A fitted model's guesses:

When the (112) surface of GeSb2O7 (space group P-4m2) is calculated with an ML model of the study of adsorption in HSE06 (starting from r2SCAN's structures), the Ead of H using HSE06 is -1.7 eV.

We ran ML-RPBE on MnAg3Au4(211) surface (space group I4/mmm, #139) and found that its RPBE-calculated sulfur adsorption energy ΔE_S* is -0.6 eV.